As5Cu4Ho2 (I4/mmm); ML-r2SCAN+rVV10; energy of formation: -0.65 eV/atom
O6PuTlV (C2); ML-r²SCAN; energy of formation: -2.38 eV/atom
CuMg3O9Sb2 (C2/m); ML-r²SCAN; energy of formation: -2.02 eV/atom
SrGeIrO6 (P-1); ML-r²SCAN; energy of formation: -1.71 eV/atom